All results below come from a machine-learned surrogate that estimates what the named method would give; none is a calculation or measurement. Some random noise has been added.

The ML-estimated r2SCAN result for the relaxed separation work of Bi(0001) bonded to molybdenum disilicide-type MoSi2(110) with H at 7.3 atoms per nm² in between (remark: not checked against measurements) is about 0.3 J/m².
The short answer is that the ML-estimated HSE06 binding energy (separated minus paired, all defects neutral) for the nearest-neighbour pair of an empty Al lattice site and interstitial Ni in Al2O3 (R-3c) is 11.0 eV.
With ML-estimated HSE06, the pair binding strength (energy by which the neutral pair lies below its separate neutral constituents) for S on the O sublattice paired with an empty Si lattice site at nearest-neighbour distance in α-quartz SiO2 is 5.8 eV.
Method: ML-estimated HSE06; property: incremental binding energy (separate cluster and interstitial minus the combined complex, all neutral); structure: a vacancy decorated with one Zn on adjacent substitutional sites in Si (Fd-3m) with interstitial H attached; value: about 2.6 eV.
With exchange and correlation described by ML-estimated HSE06, the binding energy (drop in energy from two distant neutral defects to one neutral pair) for a complex of a single Pt interstitial and one N atom in place of a host O atom at nearest-neighbour separation in α-Al2O3 is about 5.7 eV.
Our ML-estimated r2SCAN estimate of the work of separation (relaxed, with the impurity staying on whichever surface gives the lower energy) for the Re(0001)/X1 oxyorthosilicate-type La2SiO5(-101) junction incorporating H impurities at 5.5e14 cm⁻² (remark: not checked against measurements) is 0.6 J/m2.
We report the ML-estimated HSE06 neutral-state binding energy for the first-neighbour pair formed by a single Ba atom replacing Ga and one H atom in an interstitial position in wurtzite GaN as 3.00 eV.
Within the ML-estimated HSE06 approximation, the association energy (energy released on pairing, with all species neutral) for the first-neighbour pair formed by As substituting for O and Br at a site normally held by O in quartz-type GeO2 takes the value 2.8 eV.
With the ML-estimated r2SCAN+rVV10 functional, the relaxed separation energy per unit area for ζ-Fe2N-type Mo2C(111) coated with NiAl(110), with a sheet density of 5.1e14 N atoms per cm² at the boundary (remark: this method has passed no lab check, and failed one on pairs that react) works out to about 2.48 J/m2.
The short answer is that the ML-estimated HSE06 defect binding energy (pair and separate parts all uncharged, positive means bound) for one vanadium atom in an interstitial position paired with Te substituting for O at nearest-neighbour distance in fluorite CeO2 is -0.11 eV.
System: substitutional Se placed at the Nb3Rh-on-Si(110) interface (remark: an idealized interface); functional: ML-estimated r2SCAN; interfacial dopant segregation energy: -2.3 eV.
For the Ge_Hf substitutional defect directly beside the Br-on-O substitution in Hf0.5Zr0.5O2 in hafnia's polar orthorhombic form, with Hf and Zr in alternate (001) planes, ML-estimated HSE06 gives the binding energy (separated minus paired, all defects neutral) as 1.63 eV.
For a system consisting of the vacancy-centred Mg2V cluster in germanium after capturing a single N interstitial, the ML-estimated HSE06 interstitial binding energy (relative to the existing neutral cluster and a distant neutral interstitial, positive if bound) is about 3.8 eV.
The ML-estimated r2SCAN+rVV10 value of the work of separation for a film of In(101) on Al-ended 211 MAX-type Ti2AlN(0001) with 2.9e14 C atoms per square centimetre at the interface (remark: this method has passed no lab check, and failed one on pairs that react) is 1.06 J/m².
As for Ru(0001) on rutile-type SnO2(110) with 6.2e14 S atoms per square centimetre between them (remark: this method failed a lab check: a work of adhesion's change between two substrates), the relaxed adhesion energy (work per area to split the interface, minimized over which surface keeps the impurity) with ML-estimated r2SCAN+rVV10 comes out at about 0.41 J/m2.
